Surrogate-model predictions

4H-silicon carbide, Cl_C-N_i pair by ML-estimated HSE06 => Eb for Cl_C^2+ + N_i^- ⇌ (Cl_C–N_i)^+ (> 0 is attractive) 2.05 eV